Surrogate-model predictions

ML-estimated r²SCAN+rVV10 predicts that I-42m Cu2CdSiTe4(110) on F-43m ScNiSb(110) has a separation work of 1.46 J m⁻².

ML-estimated r²SCAN+rVV10 predicts that CuAu-I-type MnPt (001) deposited on cubic LaPd₃ (110) has a separation work of 3.47 J m⁻².

ML-estimated r²SCAN+rVV10 gives α-Co₂Si (001) deposited on hexagonal WS₂ (0001) (remark: this method failed a lab check: work of separation) a separation work of 0.8 J m⁻².

ML-estimated r²SCAN+rVV10 gives hexagonal NbB₂ (10-11) deposited on cubic RuAl (100) a separation work of 5.28 J m⁻².

ML-estimated r²SCAN+rVV10 gives I-43m Li3NbO4(100) on F-43m CdS(100) a separation work of 0.57 J m⁻².

ML-estimated r²SCAN+rVV10 predicts that hexagonal TaSi₂ (10-11) deposited on hexagonal Co (10-10) has a separation work of 4.37 J m⁻².

ML-estimated r²SCAN+rVV10 predicts that NaCl-type TbAs (100) deposited on face-centered cubic Pb (110) has a separation work of 0.68 J m⁻².

ML-estimated r²SCAN+rVV10 predicts that cubic Li₂S (111) deposited on cubic AlP (111)A has a separation work of 1.04 J m⁻².

ML-estimated r²SCAN+rVV10 predicts that hexagonal Re (10-11) deposited on trigonal Ta₂C (0001) has a separation work of 6.41 J m⁻².

ML-estimated r²SCAN+rVV10 predicts that tetragonal WB (001) deposited on cubic Li₂S (110) (remark: this method failed a lab check: work of separation) has a separation work of 0.91 J m⁻².

ML-estimated r²SCAN+rVV10 predicts that CsCl-type TbMg (100) deposited on hexagonal SrAgP (10-10) (remark: this method failed a lab check: work of separation) has a separation work of 1.65 J m⁻².

ML-estimated r²SCAN+rVV10 gives orthorhombic YGe (001) deposited on cubic ErSb (100) a separation work of 1.19 J m⁻².

ML-estimated r²SCAN+rVV10 predicts that Ni (001) on top of Mo₂C (101) (remark: this method has passed no lab check, and failed one on pairs that react) has an ideal work of separation (W_sep) of 4.26 J m⁻².

ML-estimated r²SCAN+rVV10 gives antifluorite Na₂Te (110) deposited on tetragonal AlInAs₂ (100) [zincblende (110)] a separation work of 0.54 J m⁻².

ML-estimated r²SCAN+rVV10 gives monoclinic Pd₇Se₂ (100) deposited on trigonal SnS₂ (0001) (remark: this method failed a lab check: work of separation) a separation work of 0.88 J m⁻².

ML-estimated r²SCAN+rVV10 predicts that C2/m NbAs2(20-1) on I4/mmm TiAl3(001) has a separation work of 2.96 J m⁻².